crystal	symmetry	system	method	remark	E_form (EF at midgap) [eV]
Sb3GaS6	Cmc21	S monovacancy (V(S)), Δμ at the growth limit of lowest defect ΔHf	ML-r2SCAN+rVV10 with HSE06 band edges	further charges may be stable	0.92